# Learned estimates of DFT results for real and hypothetical materials

Calculations on the (201) facet of PrAl3C3 (praseodymium aluminum carbide) (space group Pnma, orthorhombic) with ML-r2SCAN+rVV10 (remark: 4f levels left out) yield an E_vac − E_VBM of 3.8 eV.

With ML-r2SCAN+rVV10, we obtain for the (Bi_Sn + Sn_Bi) defect complex in SnBi2Te4 (tin bismuth telluride) (space group R-3m, rhombohedral) (charge: 0) an energy required to interchange two atoms on nearby lattice sites of 0.0 eV.